Take the ML-estimated elastic constant C44 of Ni0.94Zn0.06 to be 126 GPa. Hi all, just a reminder that the ML-estimated elastic constant C44 of KS$_{3}$ (potassium sulfide) is 7.0 GPa.